1. (11-26)-oriented rhombohedral BaSrPI surface [R3m]: ML-r2SCAN+rVV10 valence band maximum below the vacuum level 3.54 eV